Predictions of a model fitted to DFT for known or invented materials.

At the ML-r²SCAN level, a-Si₀.₅₆Mg₀.₃₄Sc₀.₁O₁.₂₉N₀.₂₁ (remark: a learned potential made the glass) shows a formation energy of -2.71 eV/atom. At the ML-r²SCAN+D3 level, a-Ge₁₃Si₈As₃₂Te₁₇Se₃₀ (at.%) (remark: a learned potential made the glass) shows a formation energy of -0.04 eV/atom.